Note: every value here is a machine-learned estimate of the named method's result; none was calculated or measured. Some random noise has been added.

Note on the Zr interstitial and one Pt atom in place of a host Ge atom side by side in germanium: pairing energy (isolated neutral defects minus neutral pair, positive if bound) with estimated HSE06 is 1.8 eV.
The estimated HSE06 value of the neutral-pair binding energy (positive when the pair is more stable than its separate neutral parts) for substitutional La on the Si site and a single Zr atom replacing Si on neighbouring sites in SiGe, ordered as zinc blende (the real alloy is random) is 2.0 eV.
In the case of Ge (Fd-3m) containing interstitial Mn attached to the InV complex, the incremental binding energy (separate cluster and interstitial minus the combined complex, all neutral) from estimated HSE06 is 2.3 eV.
The value we adopt for the estimated HSE06 neutral complex binding energy of the 1NN complex of a single Na interstitial with an extra Ru atom between lattice sites in Si (Fd-3m) is 1.2 eV.
Checked the estimated HSE06 overall binding energy for the vacancy-centred Al2V cluster in germanium (remark: all defects neutral) and got about 1.1 eV.
According to estimated HSE06, the pair binding energy for silicon containing an interstitial Co atom and vanadium at a site normally held by Si as nearest neighbours (remark: all defects neutral) equals about 1.2 eV.
The estimated HSE06 data give the total cluster binding energy for the vacancy-centred Sn2AlV cluster in Si (Fd-3m) (remark: all defects neutral) as 2.90 eV.
In the estimated HSE06 description of one N atom in an interstitial position paired with interstitial Au at nearest-neighbour distance in germanium, the neutral complex binding energy is 1.6 eV.
The pair binding energy for the nearest-neighbour configuration of a substitutional N atom and a single Mn interstitial in Si (Fd-3m) (remark: all defects neutral), according to estimated HSE06, is about 1.72 eV.
Within the estimated HSE06 approximation, the neutral-pair binding energy for Co at an interstitial site with the Cu_Ge substitutional defect as its nearest neighbour in Ge takes the value 1.3 eV.
The estimated HSE06 functional places the vacancy-dopant cluster binding energy (amount by which the neutral cluster lies below all its isolated neutral parts) for the dopant-decorated vacancy SeIn2V in Si at 5.7 eV.
The value we adopt for the estimated HSE06 sequential binding energy (energy with which the preformed neutral cluster holds one further neutral interstitial) of Si containing an extra Li atom between lattice sites attached to the vacancy-dopant cluster Sb2V is 1.15 eV.
At the estimated HSE06 level, the pairwise binding energy for the O_Si substitutional defect and a single W atom replacing Si in adjacent positions in the silicon lattice (remark: all defects neutral) is 2.4 eV.
Modelling a single Ni interstitial bound to a single S4V defect in Ge (Fd-3m) with estimated HSE06, one finds that the interstitial binding energy (relative to the existing neutral cluster and a distant neutral interstitial, positive if bound) is 1.3 eV.
In estimated HSE06, the defect-pair binding energy associated with Fe substituting for Si with the Ga-on-Si substitution as its nearest neighbour in SiGe, ordered as zinc blende (the real alloy is random) (remark: all defects neutral) is 0.39 eV.
The estimated HSE06 functional places the neutral-state binding energy for interstitial Zn next to an interstitial Au atom in silicon at about 1.2 eV.
With estimated HSE06, the binding energy (energy released when two neutral defects form a neutral pair) for interstitial C and one La atom in place of a host Ge atom side by side in SiGe, ordered as zinc blende (the real alloy is random) is 2.73 eV.
Entry for a complex of one vacancy and one Bi and one S on adjoining lattice sites in Ge (remark: all defects neutral): estimated HSE06 cumulative binding energy = 3.8 eV.
